These calculated values have been blurred a little, so none is exact

monoclinic HfO2 (P21/c), Ca on Hf's site next to S on O's site
functional: approximate hybrid DFT (HSE06)
remark: Ca_Hf–S_O(+4) may not be converged
transition level ε(+4/+2) measured from the VBM: 1.41 eV